| Compound | Symmetry | Functional | Modulus of elasticity in shear [GPa] |
|---|---|---|---|
| N2NbTi | R-3m | ML-r2SCAN | 177 |
| Ag2CuIrO4 | P2/m | ML-r2SCAN+U | 30.4 |
| AuBa4Ga2PdPt2 | Immm | ML-LDA | 16.6 |
| MoO6Te | I4/m | ML-r2SCAN+rVV10 | 84 |
| AcSbO3 | R3m | ML-r2SCAN+U+rVV10 | 17.6 |
| Cu5Ge2S7 | C2 | ML-r2SCAN | 34.6 |
| AgAu2Ba8Ir | P2/m | ML-r2SCAN | 7.5 |
| Ge3Hf2Y3 | P63/mcm | ML-PBEsol | 64 |
| Ca2SbZnZr2 | P4mm | ML-r2SCAN+rVV10 | 34.7 |
| Ga2Mg8Si | C2/m | ML-r2SCAN | 22.7 |
| Cr4Fe4Te3Se9 | R3c | ML-r2SCAN+U | 23.5 |
| Ba2Ge2InLi | Pnma | ML-r2SCAN | 23.8 |
| As3TeTi2 | Pm | ML-r2SCAN | 63 |
| O16Sc8TeY7 | R3m | ML-r2SCAN | 68 |
| Mg3P2 | Ia-3 | ML-r2SCAN+rVV10 | 35.2 |
| Fe4Co4Si | P4/mmm | ML-r2SCAN | 111 |
| CoPSe4 | Pna21 | ML-r2SCAN+U | 12.3 |
| SbTe6Ti3 | P21/m | ML-r2SCAN+rVV10 | 22.4 |
| AlCaCu2Ge | R3 | ML-r2SCAN | 41.1 |
| BaLaNb2O7 | P3 | ML-r2SCAN | 61 |
| BrLu | P-6m2 | ML-r2SCAN | 24.3 |
| Mn2WZn | I4/mmm | ML-r2SCAN | 78 |
| As4Mn3Ni | P-3m1 | ML-r2SCAN | 46.2 |
| Pd2Se4Si | I4/m | ML-r2SCAN+D4 | 16.6 |